# Learned estimates of DFT results for materials that may not exist

Ir (111)/KTaO3 (110) (cubic perovskite type) interface; ML-r²SCAN+rVV10 with HSE06 band edges; Φ_Bn: 0.1 eV
Au (111)/Sr-ended SrHfO3 (010) (orthorhombic perovskite type) interface; ML-r²SCAN+rVV10 with HSE06 band edges; Φ_Bn: 3.7 eV
Ta (110)/Mg-ended KMgF3 (001) (cubic perovskite type) interface; ML-r²SCAN+rVV10 with HSE06 band edges; Φ_Bn: 3.5 eV
Sb (0001)/LaScO3 (100) (orthorhombic perovskite type) interface; ML-r²SCAN+rVV10 with HSE06 band edges; Φ_Bn: 3.2 eV